# Predictions of a model fitted to DFT for possibly hypothetical materials (not first-principles results)

In<sub>0.5</sub>Ga<sub>0.5</sub>As<sub>0.8125</sub>P<sub>0.1875</sub>/In<sub>0.1875</sub>Al<sub>0.375</sub>Ga<sub>0.4375</sub>As heterostructure on GaAs(001) by ML-HSE06 with spin–orbit coupling (remark: this method failed a lab check) => valence-band edge of In<sub>0.5</sub>Ga<sub>0.5</sub>As<sub>0.8125</sub>P<sub>0.1875</sub> above that of In<sub>0.1875</sub>Al<sub>0.375</sub>Ga<sub>0.4375</sub>As 0.20 eV
magnesium cobalt germanide MgCo<sub>4</sub>Ge<sub>6</sub> in I-42m by ML-DFT (r2SCAN) => bulk modulus K 141 GPa
barium magnesium tantalum oxide Ba<sub>10</sub>MgTa<sub>4</sub>O<sub>21</sub> in P1, La substitutional on Ba, defect formation energy minimized over growth conditions by ML-r2SCAN with HSE06 band edges (remark: further charges may be stable) => formation energy with the Fermi level at midgap -1.42 eV
lanthanum zinc indium selenide La<sub>2</sub>ZnInSe<sub>5</sub> in Cmc2<sub>1</sub> by ML-hybrid DFT (HSE06) => predicted electronic band gap 0.00 eV
amorphous SiO2/HfO2 with an oxide layer of 75% P and 25% Pa by ML-DFT (r2SCAN) (remark: a learned potential made the glass; this method failed a lab check; the HfO2 is largely crystalline) => threshold voltage shift -0.555 V
InK<sub>2</sub>P<sub>2</sub>S<sub>7</sub> in C2/m by ML-r2SCAN+rVV10 => bulk modulus K 19.7 GPa
Sr4Li3ZnGe5Ir8 in P-6m2 by ML-DFT (r2SCAN) => plasma frequency ω<sub>p</sub> 3.39 eV
non-crystalline Si<sub>37.2</sub>Al<sub>3.7</sub>O<sub>17.7</sub>N<sub>41.4</sub> by ML-r2SCAN+rVV10 (remark: a learned potential made the glass) => elastic modulus (E) 208 GPa
In3GaS4 in R3m by ML-r2SCAN+rVV10 => G 17.6 GPa
La<sub>2</sub>Rh<sub>3</sub> intermetallic in Cmce by ML-DFT (r2SCAN) => formation energy per atom -0.68 eV atom⁻¹
Pb<sub>3</sub>Sn intermetallic in P4/mmm by ML-DFT (r2SCAN) => room-temperature resistivity 26.4 uOhm cm
CuTcO4Br in P-1 by ML-PBEsol+U => ε<sub>s</sub> 8.1
Ge<sub>2</sub>IrO<sub>6</sub> in C2/c by ML-r2SCAN and HSE06 => high-frequency dielectric constant 4.03
K3UI2Cl6 in C2/m by ML-hybrid DFT (HSE06) => predicted electronic band gap 2.02 eV
Ba<sub>7</sub>La<sub>4</sub>Sc intermetallic in C2/m by ML-DFT (r2SCAN) => predicted electronic band gap 0.00 eV
lithium cyanamide in I4/mmm, Dy substitutional on Li by ML-hybrid DFT (HSE06) (remark: further charges may be stable; 4f levels left out) => transition level ε(+/0) measured from the VBM 3.30 eV
strontium calcium aluminum phosphide Sr<sub>2</sub>CaAl<sub>2</sub>P<sub>4</sub> in C2/m by ML-hybrid DFT (HSE06) => high-frequency dielectric constant 7.65
GaAs (110) with a RhBi<sub>2</sub> overlayer by ML-DFT (r2SCAN) => interfacial energy γ 0.70 J/m2
hexagonal MoP (10-10)/cubic Ar (111) interface, lattice match 4 by ML-r2SCAN+rVV10 (remark: this method failed a lab check) => work of separation W<sub>sep</sub> 0.15 J/m2
SnRbKSiTe<sub>4</sub> in P2<sub>1</sub>/c by ML-hybrid DFT (HSE06) => predicted electronic band gap 1.98 eV
Si<sub>0.03125</sub>Ge<sub>0.96875</sub>/Si<sub>0.8125</sub>Ge<sub>0.1875</sub> heterostructure on Si(001) by ML-HSE06 with spin–orbit coupling (remark: this method failed a lab check) => conduction-band edge of Si<sub>0.8125</sub>Ge<sub>0.1875</sub> above that of Si<sub>0.03125</sub>Ge<sub>0.96875</sub> -0.32 eV
Pd<sub>9</sub>Au<sub>7</sub> intermetallic in Cmmm, (010)-oriented surface by ML-DFT (r2SCAN) => surface formation energy 1.35 J/m2
Cr(110) on LaGaO3(100) (orthorhombic perovskite structure) by ML-r2SCAN+rVV10 (remark: this method failed a lab check) => work of separation W<sub>sep</sub> 2.48 J/m2
tantalum titanium manganese boride Ta<sub>2</sub>Ti<sub>6</sub>MnB<sub>6</sub> in P4/mbm by ML-DFT (r2SCAN) => α<sub>V</sub>/3 at room temperature 6.2 ×10⁻⁶ K⁻¹
amorphous As30Ge25Te45 by ML-r2SCAN+rVV10 (remark: a learned potential made the glass) => energy of formation ΔE<sub>f</sub> 0.08 eV atom⁻¹
amorphous tantalum silicon oxide (Si/(Ta+Si) = 0.4) by ML-DFT (r2SCAN) (remark: a learned potential made the glass) => predicted bandgap with tail states 3.88 eV
Mg4Cu4IrPt in P-62m by ML-DFT (r2SCAN) => bulk modulus K 114 GPa
Rb<sub>2</sub>Al<sub>2</sub>SiHgO<sub>7</sub> in P-1 by ML-HSEsol => ε<sub>s</sub> 7.3
bcc niobium, zinc dissolved at low concentration by ML-DFT (r2SCAN) => impurity solution energy relative to its pure element -0.06 eV
CoLa on amorphous ZrO<sub>2</sub> by ML-DFT (r2SCAN) (remark: a learned potential made the glass; this method failed a lab check) => effective work function of the metal on the dielectric 3.55 eV
C<sub>15</sub>H<sub>11</sub>NO in P-1, C vacancy hopping, ion charge: 1, path: the easiest by ML-HSE06 on a learned potential's paths => barrier height for migration 1.03 eV
monoclinic SrBi<sub>2</sub>O<sub>4</sub> (100) with a trigonal Ni<sub>2</sub>In<sub>3</sub> (0001) overlayer by ML-r2SCAN+rVV10 with HSE06 band edges (remark: this method failed a lab check) => electron injection barrier 0.94 eV